compound	symmetry	system	method	workfunction [eV]
CoPd6Cu	C2/m	(100) surface	ML-r2SCAN	4.87
TiPd₂Pt₃(151) surface	Cmmm	-	ML-r2SCAN	4.96